Machine-learning estimates.

According to ML-r2SCAN, Ag₃Mg₆Zn (P2₁/m, monoclinic) has an Im ε_inter at ħω = 0.75 eV of 64.
At the ML-r2SCAN+U level, As₄BaMn₂O₁₄ (P1̄, triclinic) shows a P-wave velocity VP of 4.89 km s⁻¹.
According to ML-r2SCAN, Ag₁₈Hf₈Pd₉Sc₆ (C2/m, monoclinic) has a density ρ of 10.3 g cm⁻³.
At the ML-r2SCAN+rVV10 level, CsCa12BeTe3As7 (P-1) shows a total magnetic moment per atom of 0.000 μB/atom.
At the ML-r2SCAN+U and HSE06 level, GaMgO₅SrY (C2, monoclinic) shows a maximum energy harvesting figure of merit of 1.75 GPa.
At the ML-r2SCAN+rVV10 level, BaCl₆Li₄ (Cmcm, orthorhombic) shows an energy separation ΔE to the next valence band of 0.007 eV.
At the ML-r2SCAN level, AlHf₂Mg₂ (Cmmm, orthorhombic) shows a cohesive energy including spin-orbit coupling of 3.93 eV/atom.
At the ML-r2SCAN level, CuPd₆U (P4/mmm, tetragonal) shows a V/N of 15.7 Å^3/atom.